# Output of a DFT surrogate for materials that may not exist (not calculations)

formula  theory  remark  hole barrier [eV]
tetragonal CoPt(001)/hexagonal CdSe(0001)A contact  ML-r2SCAN+rVV10 with HSE06 band edges  this method failed a lab check  1.3
cubic Ag(110)/InSe(0001) (P63/mmc) contact  ML-r2SCAN+rVV10 with HSE06 band edges  this method failed a lab check  1.4
hexagonal LaGa2(10-11)/tetragonal Cu2ZnSnS4(100) contact  ML-r2SCAN+rVV10 with HSE06 band edges  this method failed a lab check  1.0
Fm-3m HfC(100) on R-3m CsICl2(01-12)  ML-r2SCAN+rVV10 with HSE06 band edges  this method failed a lab check  2.2